Estimated by a model fitted to DFT

LaPd3(110)/NbP(101) junction / surrogate r2SCAN+rVV10 / work per unit area to separate the interface into two free surfaces 3.27 J/m²
Ti5Si4(001)/V3B2(100) junction / surrogate r2SCAN+rVV10 / work per unit area to separate the interface into two free surfaces 5.04 J/m²
Pt3Si(11-1)/MgB9N(0001) junction / surrogate r2SCAN+rVV10 (remark: this method failed a lab check: work of separation) / work per unit area to separate the interface into two free surfaces 3.86 J/m²
CuBS2(110)/CaTiSiO5(100) junction / surrogate r2SCAN+rVV10 / work per unit area to separate the interface into two free surfaces 0.53 J/m²
Zr(0001) on Sb2O3(100) (valentinite structure) / surrogate r2SCAN+rVV10 (remark: this method failed a lab check: a work of adhesion's change between two substrates) / reversible work per unit area to separate the interface into two free surfaces 1.36 J/m²
Fddd TiSi2(001) on R-3 In6WO12(0001) / surrogate r2SCAN+rVV10 (remark: this method failed a lab check: work of separation) / work per unit area to separate the interface into two free surfaces 1.79 J/m²
ScSi(111)/LaRh(010) junction / surrogate r2SCAN+rVV10 / work per unit area to separate the interface into two free surfaces 1.8 J/m²
Nb3S4(10-10)/ScVO4(101) junction / surrogate r2SCAN+rVV10 (remark: this method failed a lab check: work of separation) / work per unit area to separate the interface into two free surfaces 1.63 J/m²